Estimates for ideal, clean interfaces

At the surrogate r²SCAN+rVV10 level, face-centered cubic Pd(110) deposited on orthorhombic Sr3Sn2O7(100) (remark: this method failed a lab check: work of separation) shows a work of separation W_sep of 1.2 J m⁻².